ML-r2SCAN+rVV10 gives amorphous Si45Al31B12Sn12 oxynitride with 48% N (remark: a learned potential made the glass) a formation energy of -1.9 eV/atom. ML-r2SCAN with HSE06's shift gives a-Lu-Hf-O-N (cation ratio Lu:Hf = 50:50, N/(N+O) = 0.26) (remark: a learned potential made the glass; this method failed a lab check) a predicted Tauc gap of 3.8 eV. ML-DFT-PBEsol gives the (011) face of radium barium gold antimonide (Ra$_2$Ba$_4$Au$_3$Sb$_3$) (Amm2, orthorhombic) a surface energy of 0.5 J/m². ML-DFT-r2SCAN predicts that the (010) face of zirconium nitride (Zr$_{32}$N$_{43}$) (Cm, monoclinic) has a surface energy of 1.7 J/m².